formula; functional; remark; result
Zn0.25Cd0.75Se/MgSe0.75Te0.25 interface grown on InP(110); ML-HSE06+SOC; this method failed a lab check; band offset CBM(MgSe0.75Te0.25) − CBM(Zn0.25Cd0.75Se) 1.1 eV
In0.125Ga0.875As0.1875Sb0.8125/AlAs0.0625Sb0.9375 interface grown on GaAs(001); ML-HSE06+SOC; this method failed a lab check; band offset CBM(AlAs0.0625Sb0.9375) − CBM(In0.125Ga0.875As0.1875Sb0.8125) -0.1 eV
CdS/In0.1875Ga0.8125As0.125Sb0.875 on Hg0.3125Mg0.6875S(001); ML-HSE06+SOC; this method failed a lab check; band offset CBM(In0.1875Ga0.8125As0.125Sb0.875) − CBM(CdS) 0.6 eV
GaSb/In0.5625Al0.125Ga0.3125As0.5P0.5 on CdS0.6875Te0.3125(001); ML-HSE06+SOC; this method failed a lab check; band offset CBM(In0.5625Al0.125Ga0.3125As0.5P0.5) − CBM(GaSb) -0.5 eV
In0.5Al0.5P/GaAs0.125P0.875 on Si0.09375Ge0.90625(001); ML-HSE06+SOC; this method failed a lab check; band offset CBM(GaAs0.125P0.875) − CBM(In0.5Al0.5P) -0.1 eV
InAs/In0.375Ga0.625As interface grown on GaSb(001); ML-HSE06+SOC; this method failed a lab check; band offset CBM(In0.375Ga0.625As) − CBM(InAs) 0.1 eV
In0.75Al0.25P0.9375Sb0.0625/In0.8125Ga0.1875As0.9375Sb0.0625 interface grown on MgS0.375Se0.625(001); ML-HSE06+SOC; this method failed a lab check; band offset CBM(In0.8125Ga0.1875As0.9375Sb0.0625) − CBM(In0.75Al0.25P0.9375Sb0.0625) -0.7 eV
In0.25Ga0.75As0.0625Sb0.9375/In0.1875Ga0.8125Sb interface grown on In0.625Ga0.375As0.5625Sb0.4375(001); ML-HSE06+SOC; this method failed a lab check; band offset CBM(In0.1875Ga0.8125Sb) − CBM(In0.25Ga0.75As0.0625Sb0.9375) 0.1 eV
GaAs0.5625Sb0.4375/GaAs0.8125Sb0.1875 interface grown on AlAs0.6875Sb0.3125(001); ML-HSE06+SOC; this method failed a lab check; band offset CBM(GaAs0.8125Sb0.1875) − CBM(GaAs0.5625Sb0.4375) -0.2 eV
In0.1875Ga0.8125As0.1875Sb0.8125/Al0.5Ga0.5As interface grown on GaAs(001); ML-HSE06+SOC; this method failed a lab check; band offset CBM(Al0.5Ga0.5As) − CBM(In0.1875Ga0.8125As0.1875Sb0.8125) 0.3 eV
In0.625Ga0.375As0.6875P0.3125/In0.5625Ga0.4375P on AlAs(001); ML-HSE06+SOC; this method failed a lab check; band offset CBM(In0.5625Ga0.4375P) − CBM(In0.625Ga0.375As0.6875P0.3125) 0.4 eV
In0.5625Ga0.4375As/In0.5Al0.4375Ga0.0625As on InP(110); ML-HSE06+SOC; this method failed a lab check; band offset CBM(In0.5Al0.4375Ga0.0625As) − CBM(In0.5625Ga0.4375As) 0.4 eV
In0.1875Al0.8125N/Al0.0625Ga0.9375N interface grown on In0.3125Ga0.6875N(0001); ML-HSE06+SOC; this method failed a lab check; band offset CBM(Al0.0625Ga0.9375N) − CBM(In0.1875Al0.8125N) -0.4 eV
ZnS0.25Te0.75/MgS0.875Se0.125 on ZnSe(001); ML-HSE06+SOC; this method failed a lab check; band offset CBM(MgS0.875Se0.125) − CBM(ZnS0.25Te0.75) 0.1 eV
In0.6875Ga0.3125As/Zn0.5625Mg0.4375Se0.3125Te0.6875 interface grown on GaSb(110); ML-HSE06+SOC; this method failed a lab check; band offset CBM(Zn0.5625Mg0.4375Se0.3125Te0.6875) − CBM(In0.6875Ga0.3125As) 1.4 eV
In0.3125Ga0.6875As0.75Sb0.25/GaAs0.8125P0.1875 on InP(001); ML-HSE06+SOC; this method failed a lab check; band offset CBM(GaAs0.8125P0.1875) − CBM(In0.3125Ga0.6875As0.75Sb0.25) 0.2 eV
GaAs0.8125P0.1875/In0.3125Al0.3125Ga0.375As0.125P0.875 interface grown on GaAs(110); ML-HSE06+SOC; this method failed a lab check; band offset CBM(In0.3125Al0.3125Ga0.375As0.125P0.875) − CBM(GaAs0.8125P0.1875) 0.2 eV
In0.3125Ga0.6875Sb/In0.3125Ga0.6875As0.3125P0.6875 on In0.1875Ga0.8125P(110); ML-HSE06+SOC; this method failed a lab check; band offset CBM(In0.3125Ga0.6875As0.3125P0.6875) − CBM(In0.3125Ga0.6875Sb) 0.6 eV
In0.9375Ga0.0625As0.5625Sb0.4375/In0.75Ga0.25As0.4375Sb0.5625 interface grown on GaSb(001); ML-HSE06+SOC; this method failed a lab check; band offset CBM(In0.75Ga0.25As0.4375Sb0.5625) − CBM(In0.9375Ga0.0625As0.5625Sb0.4375) 0.1 eV
Ge/In0.1875Al0.8125As0.0625P0.9375 interface grown on GaAs(001); ML-HSE06+SOC; this method failed a lab check; band offset CBM(In0.1875Al0.8125As0.0625P0.9375) − CBM(Ge) -0.2 eV
Cd0.0625Mg0.9375S/Al0.625Ga0.375As interface grown on AlAs0.1875P0.8125(001); ML-HSE06+SOC; this method failed a lab check; band offset CBM(Al0.625Ga0.375As) − CBM(Cd0.0625Mg0.9375S) -0.1 eV
Al0.4375Ga0.5625As/Zn0.4375Cd0.5625S0.6875Se0.3125 interface grown on GaAs(110); ML-HSE06+SOC; this method failed a lab check; band offset CBM(Zn0.4375Cd0.5625S0.6875Se0.3125) − CBM(Al0.4375Ga0.5625As) -0.8 eV
InAs0.4375P0.5625/Zn0.6875Cd0.3125Se0.8125Te0.1875 interface grown on InP(001); ML-HSE06+SOC; this method failed a lab check; band offset CBM(Zn0.6875Cd0.3125Se0.8125Te0.1875) − CBM(InAs0.4375P0.5625) 0.4 eV
GaAs0.25Sb0.75/GaAs0.0625P0.4375Sb0.5 interface grown on GaAs(001); ML-HSE06+SOC; this method failed a lab check; band offset CBM(GaAs0.0625P0.4375Sb0.5) − CBM(GaAs0.25Sb0.75) 0.1 eV
In0.9375Ga0.0625P/In0.4375Al0.5625As0.8125Sb0.1875 on InP(001); ML-HSE06+SOC; this method failed a lab check; band offset CBM(In0.4375Al0.5625As0.8125Sb0.1875) − CBM(In0.9375Ga0.0625P) 0.3 eV
GaAs0.125Sb0.875/AlAs0.5Sb0.5 on GaAs(110); ML-HSE06+SOC; this method failed a lab check; band offset CBM(AlAs0.5Sb0.5) − CBM(GaAs0.125Sb0.875) -0.1 eV
GaSb/In0.625Al0.1875Ga0.1875As0.4375Sb0.5625 interface grown on InP(001); ML-HSE06+SOC; this method failed a lab check; band offset CBM(In0.625Al0.1875Ga0.1875As0.4375Sb0.5625) − CBM(GaSb) -0.4 eV
InAs0.0625P0.9375/GaSb interface grown on In0.3125Ga0.6875Sb(001); ML-HSE06+SOC; this method failed a lab check; band offset CBM(GaSb) − CBM(InAs0.0625P0.9375) 0.4 eV
GaSb/Cd0.3125Mg0.6875Se0.5Te0.5 interface grown on GaSb(110); ML-HSE06+SOC; this method failed a lab check; band offset CBM(Cd0.3125Mg0.6875Se0.5Te0.5) − CBM(GaSb) 0.2 eV
In0.625Al0.25Ga0.125As/InP interface grown on MgS0.875Se0.125(001); ML-HSE06+SOC; this method failed a lab check; band offset CBM(InP) − CBM(In0.625Al0.25Ga0.125As) 0.1 eV
Cd0.8125Mg0.1875S0.8125Te0.1875/Hg0.0625Cd0.9375Te interface grown on ZnTe(001); ML-HSE06+SOC; this method failed a lab check; band offset CBM(Hg0.0625Cd0.9375Te) − CBM(Cd0.8125Mg0.1875S0.8125Te0.1875) 0.3 eV
In0.1875Al0.125Ga0.6875N/In0.1875Al0.1875Ga0.625N interface grown on ZnO(0001); ML-HSE06+SOC; this method failed a lab check; band offset CBM(In0.1875Al0.1875Ga0.625N) − CBM(In0.1875Al0.125Ga0.6875N) 0.1 eV